Estimates for ideal, clean interfaces

rhombohedral AgScO2(01-12) on top of tetragonal AgInSe2(101) by surrogate r2SCAN+rVV10 -> work per unit area to separate the interface into two free surfaces 0.88 J/m²
F-43m InP(100) on C2/c MgGeO3(110) by surrogate r2SCAN+rVV10 -> work per unit area to separate the interface into two free surfaces 0.59 J/m²
α-Cr2O3(01-12) on top of hexagonal AlN(10-10) by surrogate r2SCAN+rVV10 -> work per unit area to separate the interface into two free surfaces 3.02 J/m²
tetragonal Hf2Si(101) on top of bcc W(110) by surrogate r2SCAN+rVV10 -> work per unit area to separate the interface into two free surfaces 4.24 J/m²
GaPO4(01−12)–CoAl(110) interface by surrogate r2SCAN+rVV10 (remark: this method failed a lab check: a work of adhesion's change between two substrates) -> reversible work per unit area to separate the interface into two free surfaces 1.24 J/m²
Chevrel-phase Mo3Te4(01-12) on top of cubic Rb2PbCl6(110) by surrogate r2SCAN+rVV10 (remark: this method failed a lab check: work of separation) -> work per unit area to separate the interface into two free surfaces 0.67 J/m²
hexagonal Ti(10-10) on top of orthorhombic Ru2Si(001) by surrogate r2SCAN+rVV10 -> work per unit area to separate the interface into two free surfaces 5.4 J/m²
cubic AlAs(111)A on top of trigonal BaMg2Sb2(0001) by surrogate r2SCAN+rVV10 -> work per unit area to separate the interface into two free surfaces 1.03 J/m²
I4/mmm In(110) on P6222 NbGe2(10-10) by surrogate r2SCAN+rVV10 -> work per unit area to separate the interface into two free surfaces 1.88 J/m²
tetragonal Ni3P(110) on top of monoclinic TaSb2(20-1) by surrogate r2SCAN+rVV10 -> work per unit area to separate the interface into two free surfaces 1.78 J/m²
rhombohedral Y2C(0001) on top of L-Mg2NF(101) by surrogate r2SCAN+rVV10 (remark: this method failed a lab check: work of separation) -> work per unit area to separate the interface into two free surfaces 1.06 J/m²
orthorhombic Y3TaO7(010) on top of pyrochlore Ca2Ta2O7(100) by surrogate r2SCAN+rVV10 -> work per unit area to separate the interface into two free surfaces 1.65 J/m²
trigonal TiSe2(0001) on top of antifluorite Na2O(111) by surrogate r2SCAN+rVV10 (remark: this method failed a lab check: work of separation) -> work per unit area to separate the interface into two free surfaces 0.42 J/m²
α-CdP2(010) on top of tetragonal ZrO2(001) by surrogate r2SCAN+rVV10 -> work per unit area to separate the interface into two free surfaces 0.55 J/m²
cubic GaP(110) on top of cubic ZnSe(110) by surrogate r2SCAN+rVV10 -> work per unit area to separate the interface into two free surfaces 1.54 J/m²
R-3 MgPdF6(01-12) on P63mc GaN(10-10) by surrogate r2SCAN+rVV10 -> work per unit area to separate the interface into two free surfaces 1.22 J/m²
P-6m2 ZrTe(10-11) on Pmmn CuTe(001) by surrogate r2SCAN+rVV10 -> work per unit area to separate the interface into two free surfaces 1.26 J/m²
orthorhombic Ni2Ge(101) on top of orthorhombic TiGe2(010) by surrogate r2SCAN+rVV10 -> work per unit area to separate the interface into two free surfaces 2.78 J/m²
fcc Cu(100) on top of cubic MgPd(110) by surrogate r2SCAN+rVV10 -> work per unit area to separate the interface into two free surfaces 2.75 J/m²
P6222 NbSi2(10-10) on Pm-3m ZrRu(100) by surrogate r2SCAN+rVV10 -> work per unit area to separate the interface into two free surfaces 4.94 J/m²
P42/mnm MoO2(100) on Pmmn Ag3Sn(001) by surrogate r2SCAN+rVV10 -> work per unit area to separate the interface into two free surfaces 0.79 J/m²
Ruddlesden-Popper Ba2ZrS4(001) on top of stannite Ag2ZnSnS4(001) by surrogate r2SCAN+rVV10 -> work per unit area to separate the interface into two free surfaces 0.61 J/m²
cubic RuAl(100) on top of cubic ZnS(100) by surrogate r2SCAN+rVV10 (remark: this method failed a lab check: work of separation) -> work per unit area to separate the interface into two free surfaces 2.71 J/m²
fcc Pt(111) on top of orthorhombic Nb3B4(001) by surrogate r2SCAN+rVV10 -> work per unit area to separate the interface into two free surfaces 5.4 J/m²